amorphous Zr88Al8La4 oxide; ML-DFT (r2SCAN) (remark: a learned potential made the glass); dielectric constant κ (static): 23.1
non-crystalline Al<sub>0.56</sub>Hf<sub>0.44</sub>O<sub>1.55</sub>N<sub>0.12</sub>; ML-DFT (r2SCAN) (remark: a learned potential made the glass); dielectric constant κ (static): 13.7
amorphous Ni87Mg10La3 oxide; ML-DFT (r2SCAN) (remark: a learned potential made the glass); dielectric constant κ (static): 12.8
non-crystalline MgO–Al<sub>2</sub>O<sub>3</sub> (89.5 mol% MgO, 10.5 mol% Al<sub>2</sub>O<sub>3</sub>); ML-DFT (r2SCAN) (remark: a learned potential made the glass); dielectric constant κ (static): 9.6
non-crystalline MgO–Ga<sub>2</sub>O<sub>3</sub>–Sc<sub>2</sub>O<sub>3</sub> (54 mol% MgO, 23.4 mol% Ga<sub>2</sub>O<sub>3</sub>, 22.6 mol% Sc<sub>2</sub>O<sub>3</sub>); ML-DFT (r2SCAN) (remark: a learned potential made the glass); dielectric constant κ (static): 13.6
non-crystalline SrO–ZrO<sub>2</sub>–SiO<sub>2</sub> (79 mol% SrO, 16 mol% ZrO<sub>2</sub>, 5 mol% SiO<sub>2</sub>); ML-DFT (r2SCAN) (remark: a learned potential made the glass); dielectric constant κ (static): 14.5
amorphous Ti55P35Y10 oxynitride with 33% N; ML-DFT (r2SCAN) (remark: a learned potential made the glass); dielectric constant κ (static): 18.8
non-crystalline SnO<sub>2</sub>–ZnO–GeO<sub>2</sub>–In<sub>2</sub>O<sub>3</sub> (49.2 mol% SnO<sub>2</sub>, 35.9 mol% ZnO, 12.3 mol% GeO<sub>2</sub>, 2.6 mol% In<sub>2</sub>O<sub>3</sub>); ML-DFT (r2SCAN) (remark: a learned potential made the glass); dielectric constant κ (static): 14.0
non-crystalline Ge<sub>7</sub>As<sub>29</sub>Te<sub>64</sub> (at.%); ML-DFT (r2SCAN) (remark: a learned potential made the glass); dielectric constant κ (static): 25.6
non-crystalline HfO<sub>2</sub>–ZrO<sub>2</sub>–La<sub>2</sub>O<sub>3</sub> (66 mol% HfO<sub>2</sub>, 27.7 mol% ZrO<sub>2</sub>, 6.4 mol% La<sub>2</sub>O<sub>3</sub>); ML-DFT (r2SCAN) (remark: a learned potential made the glass); dielectric constant κ (static): 21.2
non-crystalline ZrO<sub>2</sub>-GeO<sub>2</sub>-TeO<sub>2</sub> (molar ratio 46:36:18); ML-DFT (r2SCAN) (remark: a learned potential made the glass); dielectric constant κ (static): 14.7
amorphous Mg47Al33B10Si10 oxide; ML-DFT (r2SCAN) (remark: a learned potential made the glass); dielectric constant κ (static): 8.2
non-crystalline SiO<sub>2</sub>–Nb<sub>2</sub>O<sub>5</sub> (81.7 mol% SiO<sub>2</sub>, 18.3 mol% Nb<sub>2</sub>O<sub>5</sub>); ML-DFT (r2SCAN) (remark: a learned potential made the glass); dielectric constant κ (static): 6.52
amorphous Hf53Mg24Ni23 oxide; ML-DFT (r2SCAN) (remark: a learned potential made the glass); dielectric constant κ (static): 16.8
non-crystalline HfO<sub>2</sub>–Nb<sub>2</sub>O<sub>5</sub>–ZrO<sub>2</sub> (58.8 mol% HfO<sub>2</sub>, 17.6 mol% Nb<sub>2</sub>O<sub>5</sub>, 23.5 mol% ZrO<sub>2</sub>); ML-DFT (r2SCAN) (remark: a learned potential made the glass); dielectric constant κ (static): 21.1
non-crystalline Ta<sub>2</sub>O<sub>5</sub>–HfO<sub>2</sub>–SiO<sub>2</sub> (49.3 mol% Ta<sub>2</sub>O<sub>5</sub>, 43.3 mol% HfO<sub>2</sub>, 7.5 mol% SiO<sub>2</sub>); ML-DFT (r2SCAN) (remark: a learned potential made the glass); dielectric constant κ (static): 17.0
non-crystalline ZrO<sub>2</sub>–Al<sub>2</sub>O<sub>3</sub>–GeO<sub>2</sub> (78.5 mol% ZrO<sub>2</sub>, 10.5 mol% Al<sub>2</sub>O<sub>3</sub>, 11 mol% GeO<sub>2</sub>); ML-DFT (r2SCAN) (remark: a learned potential made the glass); dielectric constant κ (static): 19.1
amorphous Zr77Nb23 oxide; ML-DFT (r2SCAN) (remark: a learned potential made the glass); dielectric constant κ (static): 24.2
non-crystalline Al<sub>2</sub>O<sub>3</sub>–HfO<sub>2</sub>–Ga<sub>2</sub>O<sub>3</sub> (69.9 mol% Al<sub>2</sub>O<sub>3</sub>, 23 mol% HfO<sub>2</sub>, 7.1 mol% Ga<sub>2</sub>O<sub>3</sub>); ML-DFT (r2SCAN) (remark: a learned potential made the glass); dielectric constant κ (static): 10.1
non-crystalline SnO<sub>2</sub>–ZrO<sub>2</sub>–In<sub>2</sub>O<sub>3</sub>–Al<sub>2</sub>O<sub>3</sub> (71.9 mol% SnO<sub>2</sub>, 15.7 mol% ZrO<sub>2</sub>, 6.2 mol% In<sub>2</sub>O<sub>3</sub>, 6.2 mol% Al<sub>2</sub>O<sub>3</sub>); ML-DFT (r2SCAN) (remark: a learned potential made the glass); dielectric constant κ (static): 15.1
non-crystalline HfO<sub>2</sub>–La<sub>2</sub>O<sub>3</sub>–MgO (72.4 mol% HfO<sub>2</sub>, 14.9 mol% La<sub>2</sub>O<sub>3</sub>, 12.6 mol% MgO); ML-DFT (r2SCAN) (remark: a learned potential made the glass); dielectric constant κ (static): 20.3
non-crystalline PbO–TiO<sub>2</sub>–La<sub>2</sub>O<sub>3</sub>–WO<sub>3</sub> (55.8 mol% PbO, 28.4 mol% TiO<sub>2</sub>, 5.3 mol% La<sub>2</sub>O<sub>3</sub>, 10.5 mol% WO<sub>3</sub>); ML-DFT (r2SCAN) (remark: a learned potential made the glass); dielectric constant κ (static): 22.5
non-crystalline Si<sub>33</sub>Sb<sub>15</sub>Se<sub>52</sub> (at.%); ML-DFT (r2SCAN) (remark: a learned potential made the glass); dielectric constant κ (static): 9.3
non-crystalline Lu<sub>37</sub>Ta<sub>31</sub>As<sub>21</sub>Se<sub>11</sub> (at.%); ML-DFT (r2SCAN) (remark: a learned potential made the glass); dielectric constant κ (static): 17.4